Estimates, from a fitted model

Columns: ML-estimated E_g^dir [eV]; ML-estimated Debye temperature [K]; ML-estimated fundamental gap [eV]; ML-estimated Vickers hardness [GPa]; ML-estimated melting point [kelvin]
Nb2Ge2O9, 4.61 528 4.0 10.6 1493
AgH₄OSeN₂Cl, 3.98 204 3.5 0.68 450
Zn₃Si₃NiAg₆Se₁₃, 1.81 203 1.9 2.21 1095
Si₀.₉₇Rh₀.₀₃, 1.30 559 1.0 8.6 1313
RbSrAsS₄, 3.06 205 2.9 1.25 1005
Cs₂AgNd(ClBr₂)₂, 4.50 143 4.1 0.81 899
K₂Na₄S₃, 3.92 324 3.0 0.73 1192
Al₁.₀₂B₁.₉₆Ga₀.₉₂In₀.₁Sb₄, 1.07 331 0.9 5.9 1072
SnSiTe₃, 0.83 149 0.73 1.33 840
AlSb₂S₂OCl₄, 3.13 185 2.6 1.09 553
orthorhombic BiSe₀.₃S₀.₇I (Pnma), 1.49 134 1.4 0.77 801
hexagonal Re₀.₀₁Mo₀.₉₉Se₂ (P6₃/mmc), 1.45 252 1.4 3.72 1535
cubic Pb₁.₈Ba₀.₂SnSbO₆.₅ (Fd3̄m), 3.70 330 3.0 5.8 1548
ZnS3, 2.91 272 2.5 2.26 795
Hf₀.₉₂Zr₀.₀₈S₃, 2.20 259 2.1 3.36 1585
Rb2Ta4Se11, 0.80 140 0.68 1.68 1255